Estimates, from a fitted model

For each compound: ML-estimated volume per atom [Å³ per atom]; ML-estimated Debye temperature Θ_D [K]; ML-estimated modulus of compression [GPa]; ML-estimated linear thermal expansion coefficient [10⁻⁶/K]; ML-estimated energy of formation [eV/atom]
GeOF3: 14.2 268 19.1 21 -2.2
K2AlTi4O10F: 12.8 543 114 10 -3.2
MoH12C5S2Cl3Ge: 12.9 214 10.3 27 -0.23
Cs2OsCl6: 30 126 12.3 34 -1.5
KLiBi2O4: 17.0 216 34.1 21 -1.5
ScPb2F7: 14.4 255 59 17 -3.1
ErCr2 [P6_3/mmc]: 17.3 280 93 10 0.06
As2H6NO6Sc: 10.7 346 32.2 19 -1.3